Surrogate-model predictions

Within ML-predicted r2SCAN+rVV10, a film of TiTc(110) on Ti₂GaC(101̄0) is found to have a separation work of 3.19 J/m².

a film of ZnAs(010) on Ba₃As₂O₈(011̄2) was studied in ML-predicted r2SCAN+rVV10, where its separation work equals 0.73 J/m².

a film of NbGa₃(001) on HfMo₂(111) was studied in ML-predicted r2SCAN+rVV10, where its separation work equals 4.63 J/m².

a film of Nb₂Se(100) on Ti₂O(011̄1) was studied in ML-predicted r2SCAN+rVV10, where its separation work equals 2.41 J/m².